Machine-learning estimates, not calculations

According to ML-predicted r2SCAN+rVV10, a film of Fm-3m Ac(100) on Pmc21 InGaN2(110) [wurtzite (10-10)] (remark: this method failed a lab check: work of separation) has a work of interfacial separation of 2.23 J m-2.
According to ML-predicted r2SCAN+rVV10, a film of I-4 Zr3Te(101) on R3m MoS2(0001) (remark: this method failed a lab check: work of separation) has a work of interfacial separation of 1.13 J m-2.
At the ML-predicted r2SCAN+rVV10 level, F-43m TiNiSn(110) on Ia-3 La2O3(110) shows a work of interfacial separation of 1.88 J m-2.
According to ML-predicted r2SCAN+rVV10, R-3c LaCuO3(10-14) on Fd-3m YIr2(110) has a work of interfacial separation of 4.08 J m-2.
At the ML-predicted r2SCAN+rVV10 level, a film of Fm-3m HgF2(110) on Fm-3m NaCl(110) shows a work of interfacial separation of 0.92 J m-2.
At the ML-predicted r2SCAN+rVV10 level, a film of P42/mnm IrO2(101) on P212121 BaGeO3(001) (remark: this method failed a lab check: work of separation) shows a work of interfacial separation of 1.32 J m-2.
At the ML-predicted r2SCAN+rVV10 level, P21/c TlAsS2(001) on Pm-3m CsCl(110) shows a work of interfacial separation of 0.28 J m-2.
According to ML-predicted r2SCAN+rVV10, Fd-3m YRh2(111) on I41md NbAs(001) has a work of interfacial separation of 3.4 J m-2.
According to ML-predicted r2SCAN+rVV10, a film of I4/mcm Zr2Ni(110) on F-43m InSb(110) (remark: this method failed a lab check: work of separation) has a work of interfacial separation of 2.36 J m-2.
According to ML-predicted r2SCAN+rVV10, P-6m2 MoP(0001) on P-3m1 CaMg2N2(0001) (remark: this method failed a lab check: work of separation) has a work of interfacial separation of 1.41 J m-2.
According to ML-predicted r2SCAN+rVV10, a film of P6/mmm AlB2(10-12) on I41/amd GdVO4(110) (remark: this method failed a lab check: work of separation) has a work of interfacial separation of 1.27 J m-2.
At the ML-predicted r2SCAN+rVV10 level, a film of Pm-3m YPd3(110) on Pm-3m CuAu3(100) shows a work of interfacial separation of 3.2 J m-2.
At the ML-predicted r2SCAN+rVV10 level, P4/mmm NbIr(110) on Pm-3m Ti3AlN(110) shows a work of interfacial separation of 5.01 J m-2.
According to ML-predicted r2SCAN+rVV10, P3121 BaZnO2(10-10) on R3c Ag3AsSe3(11-20) has a work of interfacial separation of 0.98 J m-2.
According to ML-predicted r2SCAN+rVV10, a film of Fm-3m Co(111) on Pnma ZrPtGe(001) has a work of interfacial separation of 3.67 J m-2.
According to ML-predicted r2SCAN+rVV10, R-3m BaTiF6(10-10) on P41212 SiO2(001) has a work of interfacial separation of 1.6 J m-2.
At the ML-predicted r2SCAN+rVV10 level, a film of Cmce Ga(100) on C2/m TiO(20-1) shows a work of interfacial separation of 1.95 J m-2.
At the ML-predicted r2SCAN+rVV10 level, P63/mmc Hf3Al3C5(0001) on P4/mmm TiAl(001) shows a work of interfacial separation of 3.82 J m-2.
At the ML-predicted r2SCAN+rVV10 level, a film of P4/mmm CoPt(101) on C2/c Ta6S(001) shows a work of interfacial separation of 4.25 J m-2.
According to ML-predicted r2SCAN+rVV10, P213 OsSi(110) on C2/m MgV2O6(001) has a work of interfacial separation of 1.37 J m-2.
According to ML-predicted r2SCAN+rVV10, a film of I-42d AgInSe2(101) on Pnma YF3(010) has a work of interfacial separation of 0.41 J m-2.
According to ML-predicted r2SCAN+rVV10, P6/mmm HfB2(10-11) on F-43m TiPtSn(110) (remark: this method failed a lab check: work of separation) has a work of interfacial separation of 3.24 J m-2.
At the ML-predicted r2SCAN+rVV10 level, a film of F-43m AgI(111)B on Fm-3m ZrO2(111) shows a work of interfacial separation of 0.25 J m-2.
According to ML-predicted r2SCAN+rVV10, a film of I4/m Nb5Se4(100) on P42/mnm SnO2(110) (remark: this method failed a lab check: work of separation) has a work of interfacial separation of 0.53 J m-2.